Machine-learning estimates, not calculations

4H-SiC, 1NN complex of H on the Si sublattice with Sc substituting for Si; ML-predicted HSE06 (remark: shallow levels aren't counted); transition level above valence band (-1/-2) 1.35 eV